A fitted model's guesses for real and hypothetical materials.

rhombohedral ZrTa2Mn4 (R-3m) by ML-GGA-PBEsol -> predicted band gap 0.00 eV